compound & space group & system & functional & remark & result \\
\hline
Bi$_6$Ga$_5$Si & Cmmm & - & ML-DFT-r2SCAN & - & plasma energy 6.64 eV \\
EuPd$_{12}$Ge$_6$ & R$\bar{3}$m & - & ML-DFT-r2SCAN & - & ΔH$_f$ -0.53 eV atom⁻¹ \\
Pb$_2$CdS$_3$ & Pnma & - & ML-r2SCAN+rVV10 & - & ΔH$_f$ -0.66 eV atom⁻¹ \\
MnCoNiGa & I-4m2 & (105) surface & ML-DFT-r2SCAN & - & E$_{vac}$ − E$_F$ 4.37 eV \\
Rb$_6$Ge$_3$AsS$_{10}$ & P2$_1$/m & - & ML-r2SCAN+rVV10 & - & ΔH$_f$ -0.99 eV atom⁻¹ \\
Ca$_3$Ga$_4$CuAg$_3$ & P$\bar{4}$ & - & ML-DFT-r2SCAN & - & plasma energy 4.63 eV \\
YNSi & Imma & - & ML-DFT-r2SCAN & - & ΔH$_f$ -1.20 eV atom⁻¹ \\
Li$_9$Ag$_3$As$_4$ & I$\bar{4}$2m & H interstitial ($\mathrm{H_{i}}$) & an ML model of the study of a defect (r2SCAN+rVV10, against HSE06's band edges) & further charges may be stable & defect formation energy E$_f$ (E$_F$ at midgap, most favorable chemical potentials) 1.37 eV \\